Surrogate-model predictions for materials that may not exist.

(0 0 1)-oriented CuPSe surface (space group Pnma) | ML-DFT (PBEsol) | surface energy: 0.4 J m-2
(1 2 1)-oriented Ag2InBS4 surface (space group I-4) | ML-DFT (r2SCAN) | surface energy: 0.4 J m-2
(2 0 -1)-oriented Mg3Ir4Se9 surface (space group C2) | ML-r²SCAN+rVV10 | surface energy: 0.9 J m-2
(0 0 1)-oriented Rb2TaNiSe4 surface (space group Fddd) | ML-r²SCAN+rVV10 | surface energy: 0.2 J m-2
CaNi2SiP (space group P1), (10-1) surface | ML-r²SCAN+rVV10 | surface energy: 1.4 J m-2
(1 0 -1)-oriented Na13Nb3W2Se20 surface (space group Cc) | ML-r²SCAN+rVV10 | surface energy: 0.3 J m-2
(2 1 -1)-oriented CsLiHfSe3 surface (space group P21/m) | ML-r²SCAN+rVV10 | surface energy: 0.4 J m-2
(0001)-oriented FePtO2 surface (space group R-3m) | ML-DFT (r2SCAN) | surface energy: 1.7 J m-2
(2 1 1)-oriented AuCu3-type YbPd3 surface | ML-DFT (r2SCAN) | surface energy: 1.6 J m-2
CaBiLaSiN4 (space group P31), (10-13) surface | ML-DFT (r2SCAN) | surface energy: 1.0 J m-2
(0001)-oriented Li2MgP surface (space group P63/mmc) | ML-r²SCAN+rVV10 | surface energy: 0.5 J m-2
(1 0 2)-oriented Cd3SiO5 surface (space group P42/mcm) | ML-DFT (r2SCAN) | surface energy: 1.0 J m-2
(3 0 -1)-oriented Sr2Si2SbP3 surface (space group C2) | ML-DFT (r2SCAN) | surface energy: 0.6 J m-2
MgHgO2 (space group Cmcm), (001) surface | ML-r²SCAN+U | surface energy: 0.6 J m-2
(1 1 0)-oriented ScTa3Mo4N5 surface (space group P1) | ML-DFT (r2SCAN) | surface energy: 2.5 J m-2
PbCu2Se2 (space group Pnma), (012) surface | ML-r²SCAN+rVV10 | surface energy: 0.5 J m-2
Y2TaNbSi2 (space group I4/mmm), (107) surface | ML-DFT (r2SCAN) | surface energy: 1.7 J m-2
(10-12)-oriented K2Sn2Si2O7 surface (space group P-3m1) | ML-DFT (r2SCAN) | surface energy: 0.7 J m-2
(0 1 0)-oriented CdZn2Se3 surface (space group Imm2) | ML-r²SCAN+rVV10 | surface energy: 0.5 J m-2
Gd3HfAlCoNi (space group P-3m1), (0001) surface | ML-DFT (r2SCAN) | surface energy: 1.1 J m-2
(0001)-oriented Ir3Se4 surface (space group R-3m) | ML-r²SCAN+D3 | surface energy: 0.2 J m-2
(10-14)-oriented WRu4Ga3 surface (space group R-3m) | ML-DFT (r2SCAN) | surface energy: 2.4 J m-2
(1 1 0)-oriented TiHf7Zr8O32 surface (space group I-42m) | ML-DFT (r2SCAN) | surface energy: 1.5 J m-2
(10-10)-oriented Ba4Sr3IBrF12 surface (space group P-6) | ML-DFT (r2SCAN) | surface energy: 0.5 J m-2
Ag2SiS3 (space group P21/c), (100) surface | ML-DFT (r2SCAN) | surface energy: 0.2 J m-2
(0 0 1)-oriented HNO3 surface (space group P21/c) | ML-DFT (r2SCAN) | surface energy: 0.1 J m-2
(1 0 1)-oriented Zr2Sb surface (space group I4/mmm) | ML-DFT (PBEsol) | surface energy: 1.6 J m-2
SrC3 (space group Pm), (012) surface | ML-r²SCAN+rVV10 | surface energy: 0.8 J m-2
(10-14)-oriented HfAu4Al2 surface (space group R-3m) | ML-DFT (r2SCAN) | surface energy: 1.2 J m-2
(1 0 -1)-oriented Fe5CoGa6 surface (space group P2/m) | ML-DFT (r2SCAN) | surface energy: 1.5 J m-2
(0 0 1)-oriented Bi5O2Se5 surface (space group C2/m) | ML-DFT (r2SCAN) | surface energy: 0.2 J m-2
(1 1 2)-oriented ScNiRh surface (space group Imma) | ML-DFT (r2SCAN) | surface energy: 2.0 J m-2